Estimates, from a fitted model

# ML-estimated highest zone-centre phonon frequency [cm⁻¹]; ML-estimated Debye temperature [kelvin]
Y4Mg3Sm6Ge9 is 262 322
Al₄Sm₂O₉ (aluminum samarium oxide) is 875 648
CeRh4Sb12 is 228 259
Sr2Ga0.666Fe0.074Ni0.25Te0.9O6 is 777 428
K₃PO₈ is 1024 314
TmTa₄NbO₁₄ (thulium tantalum niobium oxide) is 966 411
DyFO is 509 403
Eu₃I₂O₂ is 316 187
Sr-Mo-Ru compound SrMo₆Ru₂ is 296 329
Ga(BrO₃)₃ is 890 262
RbTa(SiO3)3 is 1165 456
Eu2AgPt3 is 168 198
Cs2As3 is 276 135
GeSb2Zn is 237 259
As₂Ni₃S₈ is 456 286
NaB₆ (sodium boride) is 1260 889